a-Te92Si8 was studied in ML-r²SCAN+rVV10 (remark: a learned potential made the glass), where its mean bond length equals 2.765 Å. PbPd2F6 (space group Pnnm) was studied in ML-DFT (r2SCAN), where its transverse sound speed equals 1.42 km/s. MnCdSSe (space group R-3m) was studied in ML-r²SCAN+rVV10, where its highest phonon frequency equals 313 cm-1. ThTl2Br2Cl4 (space group I4/mmm) was studied in ML-r²SCAN+rVV10, where its hole mass (in the ab plane) equals 1.48 m_e.